Hf [P6/mmm], dilute Ir solute by ML-r²SCAN -> solution energy relative to the elemental solute -0.50 eV